Machine-learning estimates (not first-principles results)

ML-DFT (r2SCAN) run on melt-quenched amorphous In2O3–ZnO–SnO2 (38.9 mol% In2O3, 47.2 mol% ZnO, 13.9 mol% SnO2) (remark: a learned potential made the glass) finished: static dielectric constant = 15.3
ML-DFT (r2SCAN) run on amorphous Fe93B7 oxynitride with 71% N (remark: a learned potential made the glass) finished: static dielectric constant = 17.0
ML-DFT (r2SCAN) run on melt-quenched amorphous ZrO2–TiO2–HfO2 (59 mol% ZrO2, 26 mol% TiO2, 15 mol% HfO2) (remark: a learned potential made the glass) finished: static dielectric constant = 24.3
ML-DFT (r2SCAN) run on amorphous Zr82La11Ti7 oxide (remark: a learned potential made the glass) finished: static dielectric constant = 24.3
ML-DFT (r2SCAN) run on amorphous Zn62Sn23Ga15 oxide (remark: a learned potential made the glass) finished: static dielectric constant = 13.6
ML-DFT (r2SCAN) run on amorphous Sn70Zn19Ti11 oxide (remark: a learned potential made the glass) finished: static dielectric constant = 15.6
ML-DFT (r2SCAN) run on melt-quenched amorphous TeO2–ZrO2–TiO2 (50 mol% TeO2, 45 mol% ZrO2, 5 mol% TiO2) (remark: a learned potential made the glass) finished: static dielectric constant = 18.8
ML-DFT (r2SCAN) run on amorphous K58Bi42 oxide (remark: a learned potential made the glass) finished: static dielectric constant = 13.2